# Output of a DFT surrogate

With ML-r2SCAN with HSE06 band edges, we obtain for Nb3In on c-BN(001) (remark: this method failed a lab check) an Ec − EF at the interface of 3.42 eV.
Calculations on amorphous Ta83Si12Zr5 with ML-r²SCAN (remark: a learned potential made the glass) yield a gravimetric density of 14.60 g/cm³.
With an ML model of a dielectric-dependent hybrid + spin-orbit coupling, we obtain for the KNbO3–La0.5Bi0.5GaO3 heterointerface (substrate: Ba0.5Pb0.5TiO3(001)) (remark: this method failed a lab check) a conduction band offset Ec(La0.5Bi0.5GaO3) − Ec(KNbO3) of 1.79 eV.
Calculations on W2O5 (P21) (at 300 K) with ML-r²SCAN yield an isotopically pure lattice thermal conductivity of 11.9 W m⁻¹ K⁻¹.
With ML-r2SCAN+rVV10, we obtain for the P2AgS4 homobilayer (remark: this method failed a lab check) a reversible work of separation per unit interface area of 0.247 J m⁻².
Calculations on a-C0.42Si0.32Al0.22Nb0.04 (ρ = 2.071 g/cm³) with ML-r2SCAN+rVV10 (remark: a learned potential made the glass) yield an energy of formation from the elements of 0.18 eV/atom.
With ML-r²SCAN, we obtain for a neutral C vacancy in Ti2SnC (P63/mmc) (C-rich) an E_f of 3.47 eV.
With ML-r2SCAN+rVV10, we obtain for L12 CuAu3(100) grown on cubic PbS(111) (remark: this method failed a lab check) a work of separation (WoS) of 0.91 J m⁻².
Calculations on γ-Li3PO4(101) on orthorhombic BaPdS2(010) with ML-r2SCAN+rVV10 with HSE06 band edges yield a valence band offset Ev(Li3PO4) − Ev(BaPdS2) of -3.13 eV.
Calculations on the β-Al0.25In0.5Ga1.25O3–β-Al1.25In0.5Ga0.25O3 heterointerface (substrate: β-Ga2O3(−201)) with an ML model of a dielectric-dependent hybrid + spin-orbit coupling (remark: this method failed a lab check) yield a valence band offset Ev(β-Al0.25In0.5Ga1.25O3) − Ev(β-Al1.25In0.5Ga0.25O3) of 0.29 eV.
Calculations on Ir4AlB3 (Pmmm) with ML-r²SCAN yield a ΔHf of -0.36 eV/atom.
With ML-r2SCAN+rVV10, we obtain for AlB2-type YSi2(10-11) grown on Nb2N(0001) [P-3m1] (remark: this method failed a lab check) a work of separation (WoS) of 3.76 J m⁻².